formula	symmetry	case	functional	remark	result
non-crystalline Sn0.86Zn0.08In0.06O1.89	-	-	ML-r²SCAN with HSE06's shift	a learned potential made the glass; this method failed a lab check	estimated Tauc gap 2.14 eV
Cd3 In6 Mg1 Sb6 Te4	Cmc21, orthorhombic	-	ML-r²SCAN	-	electronic permittivity by r2SCAN 11.4
Mn1 O4 Si1 Zn1	R-3, rhombohedral	-	ML-r²SCAN+U	without LO-TO splitting	highest zone-center phonon 982 cm⁻¹
non-crystalline Si0.44W0.27Nb0.23La0.06O2.355	-	-	ML-r²SCAN with HSE06's shift	a learned potential made the glass; this method failed a lab check	estimated Tauc gap 4.33 eV
Fe3 Pd7 Pt2 Sc7	Fmmm, orthorhombic	-	ML-r²SCAN+rVV10	-	formation energy -0.75 eV per atom
P-3m1 MgBr2(0001) on R-3m RbYS2(0001)	-	-	ML-r²SCAN+rVV10	this method failed a lab check	work of separation 0.12 J/m²
non-crystalline Al8S92	-	-	ML-r²SCAN with HSE06's shift	a learned potential made the glass; this method failed a lab check	estimated Tauc gap 2.37 eV
O8 Sc1 Te2 V1	P21/c, monoclinic	at 300 K	ML-r²SCAN	-	isotopically pure lattice thermal conductivity 2.10 W/(m K)